Compound; Symmetry; Theory; Largest local moment [μ_B]
Cd2Cr3Be4P6N3; R-3m; ML-r2SCAN; 2.46
copper molybdenum oxide Cu2MoO5; P-3m1; ML-r2SCAN; 0.65
Sr3VSb3; C2/m; ML-r2SCAN; 2.25
Gd2FeOs3Si4; P-4m2; ML-r2SCAN; 7.2
K2Co(SeO3)2; C2/m; ML-r2SCAN+U; 2.62
thallium manganese oxide Tl8Mn13O32; R32; ML-r2SCAN; 3.16
niobium nickel boride Nb7Ni6B8; Immm; ML-r2SCAN; 0.41
NiNb2O6; C2/m; ML-r2SCAN; 1.61
In4Ga4Cu3Ni2Rh3; Fmmm; ML-r2SCAN; 0.271
V3PbIr intermetallic; P2_1/m; ML-r2SCAN+rVV10; 1.45
strontium mercury ruthenium oxide SrHgRuO5; P6_3/m; ML-r2SCAN+U; 1.01
cerium yttrium sulfide CeYS2; R-3m; ML-r2SCAN+rVV10; 0.94
magnesium cobalt silicide MgCoSi; P4/nmm; ML-r2SCAN+rVV10; 0.273
NiIrIn; C2/m; ML-r2SCAN; 0.59
nickel bismuth gold selenide NiBi2Au2Se6; R3m; ML-r2SCAN+rVV10; 1.16
Sr3Ta2VCr3S6O3; P1; ML-r2SCAN; 3.14